crystal & symmetry & case & method & remark & result \\
\hline
ReZr/a-SiO2 interface & - & - & ML-DFT (r2SCAN) & a learned potential made the glass & work of adhesion Wad for rigid separation 2.60 J m⁻² \\
fluorite calcium fluoride (111)/α-Zn2SiO4(21-31) & - & - & ML-r2SCAN+rVV10 & this method failed a lab check & work per unit area to separate the interface into two free surfaces 0.89 J m⁻² \\
melt-quenched amorphous GeSbTe (atomic ratio Ge:Sb:Te = 50:22:28) & - & - & ML-r2SCAN+rVV10 & a learned potential made the glass & density 5.63 g/cc \\
In3SCl7 & P3m1 & - & ML-hybrid DFT (HSE06) & - & predicted electronic band gap 3.98 eV \\
In3CoO6 & R-3 & (21-34) surface & ML-RPBE & - & H adsorption energy (RPBE) -1.02 eV \\
largely disordered La3Ta/a-ZrO2 interface, with 2 interfacial O atoms per nm² & - & - & ML-DFT (r2SCAN) & a learned potential made the glass; this method failed a lab check & gate electrode EWF 3.46 eV \\
Sr2CoTi2O7 & P-421m & - & ML-HSE06, on the structure from r2SCAN+U & - & ion-clamped dielectric constant 3.67 \\
Ba3La3Ho2In2Ir2 & Pmm2 & - & ML-DFT (r2SCAN) & 4f levels left out & predicted electronic band gap 0.00 eV \\
Sr2YBiO6 & P31 & Bi vacancy (V_Bi) diffusion, ion charge: 2, path: the easiest & ML-HSE06 on a learned potential's paths & - & migration energy 2.39 eV \\
LiCaPaF8 & I-4 & - & ML-DFT (r2SCAN) & - & ion-clamped dielectric constant (r²SCAN) 2.37 \\
Li2ZrWN4 & Pmn21 & (110) facet, from the bulk band edges & ML-hybrid DFT (HSE06) & - & E_vac − E_VBM 5.40 eV \\
Mo15In3Sn2 & R-3 & (11-23) surface & ML-DFT (r2SCAN) & - & γ_surf 2.37 J m⁻² \\
K0.5Ag0.5Ta0.5Nb0.5O3/Sr0.5Pb0.5TiO3 on K0.5Ag0.5SbO3(001) & - & - & an ML model of a dielectric-dependent hybrid + spin-orbit coupling & this method failed a lab check & ΔEv (first layer relative to the second layer) -0.76 eV \\
HfRh/boron phosphide (001) Schottky junction & - & - & ML-DFT (r2SCAN) & - & interfacial energy per unit area (γ_int) 0.67 J m⁻² \\
amorphous Hf71Ni29 oxide & - & - & ML-r2SCAN+rVV10 & a learned potential made the glass & E 143 GPa \\
solid solution of iodine in copper at a temperature of 400 K & - & - & ML-DFT (r2SCAN) & - & GB segregation free energy -1.32 eV \\